Machine-learning estimates for known or invented materials (not simulated directly):

Q: What does ML-r²SCAN give for orthorhombic La2RhPd intermetallic (Amm2, #38)?
A: The resistivity at 300 K is 24.5 μΩ cm.